Estimates for ideal, clean interfaces

[estimated r2SCAN+rVV10] ThNi2 (10-10) covered by NbIr3 (111): work of separation = 4.29 J/m²
[estimated r2SCAN+rVV10] Pm-3m ScPt3(100) on P4/nmm LaCuOSe(102) (remark: this method failed a lab check: work of separation): work of separation = 1.86 J/m²
[estimated r2SCAN+rVV10] distrontium silicide (100) covered by potassium iodide (100): work of separation = 0.45 J/m²
[estimated r2SCAN+rVV10] boron phosphate (100) covered by beryllium (10-10) (remark: this method failed a lab check: work of separation): work of separation = 0.69 J/m²
[estimated r2SCAN+rVV10] BaZrN2 (001) covered by ZrCoBi (110): work of separation = 1.17 J/m²
[estimated r2SCAN+rVV10] SrSn (010) covered by niobium diselenide (0001): work of separation = 1.24 J/m²
[estimated r2SCAN+rVV10] P42/nmc ZrO2(100) on Cmc21 Ge2ON2(110): work of separation = 2.26 J/m²
[estimated r2SCAN+rVV10] R-3m RbLaO2(10-14) on R-3m KPrS2(10-14): work of separation = 0.58 J/m²
[estimated r2SCAN+rVV10] Fd-3m HfW2(111) on R-3m RbDyO2(0001) (remark: this method failed a lab check: work of separation): work of separation = 0.5 J/m²
[estimated r2SCAN+rVV10] gallium arsenide (100) covered by cubic lanthanum (100) (remark: this method failed a lab check: work of separation): work of separation = 3.22 J/m²
[estimated r2SCAN+rVV10] P63/mmc Sm(0001) on R-3m MgB9N(0001) (remark: this method failed a lab check: work of separation): work of separation = 2.64 J/m²
[estimated r2SCAN+rVV10] LaRh2 (111) covered by lanthanum monotelluride (100): work of separation = 1.95 J/m²
[estimated r2SCAN+rVV10] P63/mmc Mg(0001) on I41/amd Sn(110): work of separation = 1.31 J/m²
[estimated r2SCAN+rVV10] Pm-3m TbMg(100) on I4/mcm W2B(101): work of separation = 3.83 J/m²
[estimated r2SCAN+rVV10] Na(110) on TiB(101) (FeB structure) (remark: this method has passed no lab check, and failed one on pairs that react): work of separation = 1.34 J/m²
[estimated r2SCAN+rVV10] chrome carbide (101) covered by ruthenium dioxide (100): work of separation = 3.49 J/m²
[estimated r2SCAN+rVV10] Pm-3m BaMoO3(100) on Fm-3m LaP(100) (remark: this method failed a lab check: work of separation): work of separation = 1.41 J/m²
[estimated r2SCAN+rVV10] Im-3m Ir3Ge7(100) on I-43m Li3NbO4(100) (remark: this method failed a lab check: work of separation): work of separation = 0.78 J/m²
[estimated r2SCAN+rVV10] barium hydride chloride (001) covered by thorium monophosphide (100) (remark: this method failed a lab check: work of separation): work of separation = 0.36 J/m²
[estimated r2SCAN+rVV10] magnesium tantalate (100) covered by HgCdTe2 (001) [zincblende (100)]: work of separation = 0.37 J/m²
[estimated r2SCAN+rVV10] Fd-3m TiW(100) [bcc (100)] on P-3m1 ZrS2(0001) (remark: this method failed a lab check: work of separation): work of separation = 2.41 J/m²
[estimated r2SCAN+rVV10] C2/c BiO2(100) on Cmcm NaAlF4(010): work of separation = 0.64 J/m²
[estimated r2SCAN+rVV10] Gd2BiO2 (101) covered by zinc (0001): work of separation = 0.82 J/m²
[estimated r2SCAN+rVV10] lanthanum bromide (11-20) covered by germanium monosulfide (100): work of separation = 0.24 J/m²
[estimated r2SCAN+rVV10] lead fluorobromide (001) covered by Pt3Te4 (0001) (remark: this method failed a lab check: work of separation): work of separation = 0.24 J/m²
[estimated r2SCAN+rVV10] ditantalum nitride (10-10) covered by ruthenium dioxide (100): work of separation = 4.1 J/m²
[estimated r2SCAN+rVV10] scandium trialuminide (111) covered by lanthanum tristannide (111): work of separation = 1.72 J/m²
[estimated r2SCAN+rVV10] thulium oxyiodide (001) covered by zirconium carbide (100) (remark: this method failed a lab check: work of separation): work of separation = 0.4 J/m²
[estimated r2SCAN+rVV10] Ti8C5 (01-12) covered by BaAg5 (10-10): work of separation = 1.97 J/m²
[estimated r2SCAN+rVV10] Pm-3m HfRu(110) on F-43m BN(110) (remark: this method failed a lab check: work of separation): work of separation = 2.86 J/m²
[estimated r2SCAN+rVV10] zirconium dihydride (101) covered by thulium (10-10): work of separation = 2.32 J/m²
[estimated r2SCAN+rVV10] dihafnium sulfide (10-10) covered by Hf5Al3N (0001): work of separation = 2.89 J/m²